Estimates, from a fitted model

Columns: ML-estimated lattice constant a [Å]; ML-estimated thermal conductivity [W/(m K)]
tetragonal vanadium praseodymium iron selenide (VPrFeSe) (No. 129) is 4.201 3.65
cubic thallium iron fluoride (TlFeF3) (No. 221) is 4.285 1.92
rhombohedral rubidium platinum selenide (RbPt2Se3) (No. 166) is 6.41 1.82
cubic lanthanum indium iodide (La3InI3) (No. 214) is 12.29 1.38
tetragonal europium silver germanide (EuAg2Ge2) (No. 139) is 4.369 24.6
cubic NbCuV intermetallic (No. 229) is 3.301 25.8
cubic Ca3.54Ce0.46Bi3 intermetallic (No. 220) is 10.51 0.95
tetragonal DyMnAs0.05P0.95O (No. 129) is 3.915 3.86
tetragonal thulium chromium silicide (TmCr2Si2) (No. 139) is 3.903 17.7
hexagonal PdPt5 intermetallic (No. 191) is 3.898 57
tetragonal CdSr2Br2O2 (No. 139) is 4.119 1.71
CuSiCl6 (R-3m) is 7.19 1.36
Re4In3.6As2.4S3 (F-43m) is 7.73 3.65
tetragonal InAgGeS4 (No. 82) is 5.749 0.92
rhombohedral SrGeF6 (No. 148) is 5.663 2.67
tetragonal PtCs2I4Cl2 (No. 139) is 9.69 0.53